Output of a DFT surrogate for materials that may not exist

We ran ML-HSE06 + SOC on In0.1875Ga0.8125P/GaAs0.5P0.5 on GaP(001) (remark: this method failed a lab check) and found that its electron barrier from the first layer into the second is 0.05 eV.
We ran ML-HSE06 + SOC on Si0.9375Sn0.0625/Si0.5Ge0.5 on Si0.25Ge0.75(001) (remark: this method failed a lab check) and found that its electron barrier from the first layer into the second is 0.31 eV.